Rough figures, taken from calculations and perturbed at random.

When Cl migration by the vacancy mechanism in In2O3 (Ia-3, bixbyite, on O's site, paired with a vacancy of O, charge +3) is treated with approximate DFT-r2SCAN, the Em (3D) is about 1.94 eV.
Based on approximate DFT-HSE06, the Em in the (0 0 1) plane for interstitial N (N(i)) diffusion in tetragonal stannous oxide (P4/nmm, q=-1) (remark: In r2SCAN a form with the displaced host atom further from the guest, or the host further rearranged, lies up to 0.5 eV below the lowest compact form) is estimated at about 2.40 eV.
Next is interstitial Pt (Pt(i)) diffusion in wurtzite beryllia (P6_3mc, q=0), where approximate DFT-HSE06 puts the Em in the (0 0 1) plane at 1.1 eV.
Approximate DFT-r2SCAN predicts the migration energy barrier along the [0 0 1] direction for interstitial He (He(i)) diffusion in wurtzite beryllia (P6_3mc, q=0) to be 1.87 eV.
Estimated Em (3D) for interstitial Co (Co(i)) diffusion in ordered zincblende GeSi (F-43m, q=0, unpaired electrons: 1) (remark: The lowest form's or the saddle's largest moves, in the smaller cell and then in HSE06, add up to over 0.8 Å, so HSE06's value is less sure; In HSE06 the form with 3 unpaired electrons is 0.11 eV lower, and its own barrier is 0.89 eV) (approximate DFT-HSE06): about 0.20 eV.
The approximate DFT-r2SCAN number for the Em (3D) of vacancy-assisted diffusion of substitutional Al on Si sites in silicon (q=0, unpaired electrons: 1) is about 1.52 eV.
When interstitial Al (Al(i)) diffusion in monoclinic zirconium oxide (P2_1/c, q=+3) is treated with approximate DFT-r2SCAN, the Em in the (1 0 0) plane is about 2.28 eV.
Density functional theory with approximate DFT-HSE06 puts the Em in the (0 0 1) plane for interstitial Ta (Ta(i)) diffusion in wurtzite beryllia (P6_3mc, q=+5) (remark: r2SCAN's barrier changed by +0.32 eV from the smaller supercell to the larger, so it may not be converged in the cell's size; In r2SCAN another form that isn't compact lies up to 0.2 eV below the one that the barrier counts from) at 2.35 eV.
The approximate DFT-r2SCAN value of the migration energy barrier along the [0 1 0] direction for interstitial In (In(i)) diffusion in θ-aluminium oxide (C2/m, q=+1) is 0.93 eV.
Within approximate DFT-HSE06, the Em (3D) for interstitial P (P(i)) diffusion in corundum aluminium oxide (R-3c, q=-1) comes to about 1.1 eV.
Using approximate DFT-HSE06, we find that the Em in the (0 0 1) plane for interstitial Ni (Ni(i)) diffusion in rhombohedral yttrium oxyfluoride (R-3m, q=+2, unpaired electrons: 2) (remark: In r2SCAN the search met a form with two or more host atoms on other elements' sites, 2.5 eV under the path's top) is 2.6 eV.
With the approximate DFT-r2SCAN functional, the Em (3D) for vacancy-assisted diffusion of substitutional Mo on Nb sites in niobium metal works out to about 1.03 eV.
The Em (3D) that approximate DFT-r2SCAN assigns to Sn migration by the vacancy mechanism in Co (P63/mmc, hcp, on Co's site, paired with a vacancy of Co) is 1.16 eV.
Here the Em in the (0 0 1) plane for interstitial Pt (Pt(i)) diffusion in aluminum nitride (q=0) is given by approximate DFT-HSE06 as about 1.6 eV.
Density functional theory with approximate DFT-r2SCAN puts the migration energy barrier along the [1 0 0] direction for Li migration by the interstitial mechanism in HfZrO4 (Pc, ordered ferroelectric, charge +1) at about 0.56 eV.
In the case of vacancy-assisted diffusion of substitutional Al on Ga sites in gallium(III) phosphide (q=-3), the Em (3D) from approximate DFT-HSE06 is about 2.3 eV.
What does approximate DFT-HSE06 give for the Em (3D) of Sb migration by the vacancy mechanism in Si (Fd-3m, diamond-cubic, on Si's site, paired with a vacancy of Si, charge -1)? 0.40 eV.
